Estimates for ideal, clean interfaces

[ML-predicted r2SCAN+rVV10] trigonal BeF₂(101̄0) covered by α-Pt₂Si(100) (remark: this method failed a lab check: work of separation): interface separation energy = 0.39 J/m²